Estimates, from a fitted model

Columns: ML-estimated Debye temperature [K]; ML-estimated bulk modulus B [GPa]; ML-estimated polycrystalline shear modulus [GPa]; ML-estimated hardness [HV]
Y₂Ge, 314, 69, 45.4, 372
Co0.6Ni0.4, 456, 188, 81, 152
Nd₂Bi₃Au, 170, 70, 26.3, 175
Al₂CdFe₄P, 441, 150, 78, 762
Zn0.16Cu1.84, 342, 138, 51, 322
BiSn₃, 146, 47.1, 15.2, 74
ZrLa₂, 174, 37.0, 17.9, 86
Mn₃Bi₂, 166, 39.8, 19.9, 136
Cr₀.₉₅Fe₁.₀₅As, 380, 134, 67, 649
AlCuNiPd, 400, 165, 72, 444
Co0.65W0.35, 432, 281, 125, 1185
TaCu₀.₀₃S₁.₆Se₀.₄ [P6₃/mmc], 225, 54, 31.7, 406
Ir₂Se₉Cl₆, 155, 17.8, 9.5, 124
Na₆CuOs₆O₂₃, 286, 50, 24.2, 457
YbPdO, 271, 142, 48.2, 611
Sc₀.₀₃₅Mg₀.₆₆₅N₀.₁₅Li₀.₁₅B₂, 1006, 145, 125, 1990